Output of a DFT surrogate

With ML-r²SCAN+rVV10 and r²SCAN, we obtain for hexagonal Na<sub>3</sub>Sr<sub>3</sub>GaAs<sub>4</sub> (space group P6<sub>3</sub>mc, no. 186) a largest shear thickness coupling k2 of 1.9 %. With ML-r2SCAN meta-GGA, we obtain for tetragonal TiPd<sub>4</sub>Zn<sub>2</sub>In (space group P4/mmm, no. 123) a density of 9.8 g/cm³. With ML-r²SCAN+rVV10, we obtain for amorphous Al<sub>0.7</sub>N<sub>0.3</sub> (2.342 g/cc) (remark: a learned potential made the glass; the potential biases the coordination) a mean coordination of 4.5. Calculations on Mn3C2 (space group R-3c) with ML-r2SCAN meta-GGA yield a net magnetic moment of 1.356 μB per atom. Calculations on monoclinic VCr<sub>5</sub> (space group C2/m, no. 12) with ML-r2SCAN meta-GGA yield a rms Fermi velocity of 4.50 ×10⁵ m/s. With ML-GGA-PBEsol, we obtain for tetragonal LaNi<sub>4</sub>In<sub>6</sub> (space group I-42m, no. 121) a magnetisation of 0.029 T. With ML-r2SCAN meta-GGA, we obtain for orthorhombic Mn<sub>2</sub>FeCo<sub>2</sub>CuSb<sub>6</sub> (space group Cmm2, no. 35) a mean interband ε2 from 800 to 2500 nm of 31.5. With ML-r2SCAN meta-GGA, we obtain for RuAsTe (space group P21/c) a Debye temperature of the mean phonon frequency of 359 K. With ML-r2SCAN meta-GGA, we obtain for monoclinic Zr<sub>6</sub>CrFe (space group C2/m, no. 12) a resistivity times mean free path along best axis of 15.1 ×10⁻¹⁶ Ω m². With ML-r2SCAN meta-GGA, we obtain for monoclinic BaFeAlO<sub>4</sub> (space group C2, no. 5) an electron Frohlich coupling of 14.7. With ML-r²SCAN+rVV10, we obtain for amorphous Si<sub>0.56</sub>Ca<sub>0.29</sub>Al<sub>0.15</sub>O<sub>1.635</sub> (remark: a learned potential made the glass) a mean coordination of the cations of 4.64. With ML-r2SCAN meta-GGA, we obtain for Aurivillius-phase CaBi<sub>2</sub>Nb<sub>2</sub>O<sub>9</sub> a zero point energy of 60.2 meV/atom. With ML-r2SCAN meta-GGA, we obtain for tetragonal Hf<sub>5</sub>PdZn<sub>4</sub> (space group P4/mmm, no. 123) a colour CIELAB (L*) of 79.7. Calculations on Th3GeO8 (space group P2/c) with ML-r2SCAN meta-GGA yield a net magnetic moment of 0.000 μB per atom. With ML-r2SCAN meta-GGA, we obtain for rhombohedral Zn<sub>2</sub>MnPt<sub>4</sub>Sn<sub>3</sub> (space group R3m, no. 160) a density of 11.9 g/cm³. With ML-r²SCAN+rVV10, we obtain for HfSc2Pb3 (space group Cmcm) a Debye temperature of 230 K. With ML-r²SCAN shifted to the HSE06 gap, we obtain for SrTaF7 (space group P21/m) a Abbe number of 81. With ML-r2SCAN meta-GGA, we obtain for tetragonal Co<sub>5</sub>Al<sub>2</sub>SiZn<sub>2</sub> (space group P4/mbm, no. 127) a states at the Fermi level of 0.271 per eV per atom. With ML-r2SCAN meta-GGA, we obtain for monoclinic In<sub>2</sub>IrZn<sub>2</sub> (space group C2/c, no. 15) a reflectance (650 nm) of 55.9 %. With ML-r²SCAN+rVV10, we obtain for hexagonal Nb<sub>4</sub>C<sub>2</sub>PS (space group P-6m2, no. 187) a permittivity at 633 nm (ε2) of 18.3. Calculations on tetragonal CaOAuP (space group P4/nmm, no. 129) with ML-r2SCAN meta-GGA yield a daylight through a 10 nm film of 68.7 %. With ML-r²SCAN with HSE06 band edges, we obtain for F vacancy in SrMgF4 (space group Cmc21) (remark: further charges may be stable) a transition level below conduction band (+1/0) of 1.63 eV. With ML-HSE06 hybrid DFT, we obtain for triclinic Li<sub>3</sub>Ge<sub>2</sub>AuS<sub>5</sub> (space group P-1, no. 2) a refractive index of 2.24. With ML-r2SCAN meta-GGA, we obtain for tetragonal La<sub>5</sub>NiZn<sub>4</sub> (space group P4/mmm, no. 123) an interband ε2 (0.75 eV) of 41.3.